Machine-learning estimates, not calculations

## Cmcm ScSi(010) on C2/m Y2Si2O7(110)
ML-estimated r2SCAN+rVV10 results
remark: this method failed a lab check: work of separation
work of separation: 1.19 J/m²

## cubic CdS(110)/cubic PtP2(110)
ML-estimated r2SCAN+rVV10 results
work of separation: 1.31 J/m²